Machine-learning estimates (not first-principles results)

ML-GGA-PBEsol predicts that orthorhombic FeGe3Pt2(010) in Pnma, #62 has a workfunction of 4.74 eV.